Surrogate-model predictions for real and hypothetical materials

With ML-HSE06 hybrid DFT, we obtain for AgAl3As2Te2 (P-1) an estimated Eg of 1.61 eV.
With ML-HSE06 hybrid DFT, we obtain for C13H12ClN3S4 (C2/c) an estimated Eg of 3.07 eV.